ML-HSE06 + SOC gives a Ge/SiGe (Ge fraction 0.21875) heterostructure on a (001) Si₀.₈₁₂₅Ge₀.₁₈₇₅ substrate (remark: this method failed a lab check) a VBM of Ge relative to Si₀.₇₈₁₂₅Ge₀.₂₁₈₇₅ of 0.83 eV.
ML-HSE06 + SOC gives InAs0.375P0.625/MgS0.625Te0.375 on InP(001) (remark: this method failed a lab check) a VBM of InAs₀.₃₇₅P₀.₆₂₅ relative to MgS₀.₆₂₅Te₀.₃₇₅ of 0.67 eV.
ML-HSE06 + SOC predicts that an In₀.₃₁₂₅Al₀.₆₈₇₅As₀.₈₁₂₅Sb₀.₁₈₇₅/In₀.₀₆₂₅Al₀.₈₁₂₅Ga₀.₁₂₅As₀.₁₈₇₅P₀.₈₁₂₅ heterostructure on a (110) ZnSe substrate (remark: this method failed a lab check) has a VBM of In₀.₃₁₂₅Al₀.₆₈₇₅As₀.₈₁₂₅Sb₀.₁₈₇₅ relative to In₀.₀₆₂₅Al₀.₈₁₂₅Ga₀.₁₂₅As₀.₁₈₇₅P₀.₈₁₂₅ of 0.92 eV.
ML-HSE06 + SOC predicts that InAs/In0.4375Al0.5625Sb on AlSb(110) (remark: this method failed a lab check) has a VBM of InAs relative to In₀.₄₃₇₅Al₀.₅₆₂₅Sb of -0.47 eV.
ML-HSE06 + SOC predicts that Al0.25Ga0.75Sb/Hg0.1875Cd0.8125Se on InAs(001) (remark: this method failed a lab check) has a VBM of Al₀.₂₅Ga₀.₇₅Sb relative to Hg₀.₁₈₇₅Cd₀.₈₁₂₅Se of 1.18 eV.
ML-HSE06 + SOC predicts that an In₀.₂₅Ga₀.₇₅As₀.₂₅Sb₀.₇₅/In₀.₆₂₅Al₀.₃₇₅As₀.₅P₀.₅ heterostructure on a (001) GaSb substrate (remark: this method failed a lab check) has a VBM of In₀.₂₅Ga₀.₇₅As₀.₂₅Sb₀.₇₅ relative to In₀.₆₂₅Al₀.₃₇₅As₀.₅P₀.₅ of 0.66 eV.
ML-HSE06 + SOC predicts that an InGaAs (In fraction 0.375)/AlGaAs (Al fraction 0.1875) heterostructure on a (001) InAs₀.₅P₀.₅ substrate (remark: this method failed a lab check) has a VBM of In₀.₃₇₅Ga₀.₆₂₅As relative to Al₀.₁₈₇₅Ga₀.₈₁₂₅As of -0.02 eV.
ML-HSE06 + SOC gives a SiGe (Ge fraction 0.5625)/AlAs heterostructure on a (001) Si₀.₅Ge₀.₅ substrate (remark: this method failed a lab check) a VBM of Si₀.₄₃₇₅Ge₀.₅₆₂₅ relative to AlAs of 0.73 eV.